Q: What does ML-r²SCAN give for rhombohedral Ca9Cu4PdRh2Sr3 [R-3m, No. 166]?
A: The ħω_p is 2.5 eV.

Q: What does ML-r²SCAN give for tetragonal Ir5PdSc8Tl2 [P422, No. 89]?
A: The bulk modulus K is 131 GPa.

Task: estimate the ML-GGA-PBEsol result for hexagonal GaOZn2 [P6_3/mmc, No. 194].
Answer: elastic shear modulus 33 GPa

Q: What does ML-r²SCAN+rVV10 give for cubic AlAs(110) with a tetragonal FeNi(101) overlayer (remark: this method failed a lab check)?
A: The interfacial work of separation is 2.2 J/m².

Q: What does ML-r²SCAN+rVV10 give for amorphous Ti44Nb40Sc9Zr7 oxide (remark: a learned potential made the glass)?
A: The formation energy is -3.2 eV per atom.

Q: What does ML-r²SCAN+rVV10 give for Ge and Sc on each other's sites in triclinic Al4GeHg2Sc4Te15 [P-1, No. 2] (charge: 0)?
A: The antisite pair formation energy (nearby sites) is 0.8 eV.

Q: What does ML-r²SCAN+rVV10 give for orthorhombic AgCeS8Ta2W2 [Cmcm, No. 63]?
A: The predicted bandgap energy is 0.5 eV.

Task: estimate the ML-r²SCAN result for WB2 [P6/mmm].
Answer: αV/3 at room temperature 7 ×10⁻⁶ K⁻¹

Q: What does ML-r²SCAN give for SiO2/HfO2 (amorphous, oxide dipole layer with Sc/Ho = 50/50) (remark: a learned potential made the glass; this method failed a lab check; the HfO2 is largely crystalline)?
A: The change in threshold voltage is -0.24 V.

Q: What does ML-r²SCAN+rVV10 with HSE06 band edges give for monoclinic Gd3BiO3(001) with a cubic Si(111) overlayer (remark: 4f levels left out)?
A: The valence band offset Ev(Si) − Ev(Gd3BiO3) is -1.0 eV.

Q: What does ML-r²SCAN+rVV10 give for triclinic ordered Ga1.25Al0.75Se3 [P-1, No. 2]?
A: The E_f is -0.8 eV per atom.

Q: What does ML-HSE give for orthorhombic Cs3K2NpO6 [Pnma, No. 62]?
A: The static dielectric constant is 11.

Task: estimate the ML-r²SCAN result for monoclinic MnNpO13P3V [P2_1/c, No. 14].
Answer: predicted bandgap energy 0.3 eV

Q: What does ML-GGA-PBEsol give for tetragonal lanthanum nickel borocarbide [I4/mmm, No. 139]?
A: The elastic shear modulus is 69 GPa.

Task: estimate the ML-r²SCAN+rVV10 result for the (151) surface of K5Gd2Al3O10 [C2/m].
Answer: ionisation energy 3.7 eV

Task: estimate the ML-r²SCAN+rVV10 result for the Re-ended rhenium diboride-structured ReB2(0001)–Cr(110) interface (remark: this method failed a lab check).
Answer: interfacial work of separation 5.1 J/m²